Machine-learning estimates, not calculations

monoclinic ZrO2, single Y atom replacing Zr and the N interstitial side by side / ML-estimated HSE06 / binding energy (Fermi level at mid-gap): 0.38 eV
4H-SiC, B_C substitution next to Ge substituting for C / surrogate HSE06 / binding energy when E_F lies at mid-gap: 0.03 eV
Si-I, Al at a Si site paired with interstitial Be / ML-estimated HSE06 / binding energy at E_F = mid-gap: 1.22 eV
zinc-blende GaAs, nearest-neighbor pair of an extra, interstitial copper atom and a beryllium atom occupying a gallium site / ML-estimated HSE06 / binding energy when E_F lies at the conduction band's bottom: 0.53 eV
SiGe, ordered as zinc blende (the real alloy is random), interstitial F next to interstitial Na / ML-estimated HSE06 / charge-conserving binding energy for F_i(+1) + Na_i(+1) → F_i–Na_i(+2): -0.04 eV
germanium, vacancy of Ge next to interstitial Ni / ML-HSE06 / binding energy (positive if they attract) (v_Ge(0) + Ni_i(0) → v_Ge–Ni_i(0)): 1.31 eV
bixbyite In2O3, Te_O-W_In pair / surrogate HSE06 / binding energy associated with Te_O(0) + W_In(+3) + 2 e⁻ → Te_O–W_In(+1): 0.56 eV
wurtzite BeO (P63mc), vacancy of O next to interstitial Na / ML-predicted HSE06 / energy released by the reaction v_O(-2) + Na_i(-1) → v_O–Na_i(-3): 4.19 eV
zircon-type hafnium orthosilicate, germanium at the silicon position paired with vanadium at an interstitial site / ML-hybrid DFT (HSE06) / pair binding energy for (Ge_{Si}–vanadium_{i})^{2+} from Ge_{Si}^{0} + vanadium_{i}^{2+} (positive means attraction): 0.2 eV
wurtzite GaN, Ca on Ga's site next to interstitial Fe / estimated HSE06 / binding energy when E_F lies at the valence band's top: 1.28 eV
zinc-blende GaP, Be on Ga's site next to Cu on Ga's site / surrogate HSE06 / pair binding energy at total charge -3: -0.67 eV
ferroelectric orthorhombic HfO2, complex of a Lu_Hf substitution and a Ni interstitial / ML-predicted HSE06 / binding energy of the -2 complex: 0.09 eV